Estimated by a model fitted to DFT

Compound & Symmetry & Case & Functional & Result \\
\hline
rhombohedral LaAlO₃ & R3̄c, no. 167 & P_La-Ni_Al pair & ML-predicted DFT-HSE06 & binding energy (positive if they attract) (Fermi level at mid-gap) 0.78 eV \\
monoclinic HfO2 & P21/c & Mn on Hf's site next to a vacancy of O & ML-predicted DFT-HSE06 & binding energy (positive if they attract) (Mn_Hf(+1) + v_O(+2) → Mn_Hf–v_O(+3)) -0.03 eV \\
wurtzite GaN & - & Liᵢ-Si_N pair & ML-DFT-HSE06 & binding energy (positive if they attract) (Si_N(+1) + Li_i(+1) → Si_N–Li_i(+2)) -0.03 eV \\
zinc-blende GaP & F4̄3m, no. 216 & Ge_Ga-As_P pair & estimated DFT-HSE06 & binding energy (positive if they attract) (Fermi level at the conduction band's bottom) 0.04 eV \\
wurtzite AlN & - & Nᵢ-As_N pair & ML-DFT-HSE06 & binding energy (positive if they attract) (Fermi level at the valence band's top) 0.75 eV \\
bixbyite In₂O₃ & - & Br_O-As_O pair & surrogate DFT-HSE06 & binding energy (positive if they attract) (As_O(+5) + Br_O(+1) → As_O–Br_O(+6)) -1.08 eV \\
4H-SiC & - & N_C-Ag_C pair & surrogate DFT-HSE06 & binding energy (positive if they attract) (Ag_C(-2) + N_C(+1) → Ag_C–N_C(-1)) 1.37 eV \\
beta-Si₃N₄ & - & Te_N-Na_Si pair & ML-predicted DFT-HSE06 & binding energy (positive if they attract) (Fermi level at mid-gap) 2.85 eV \\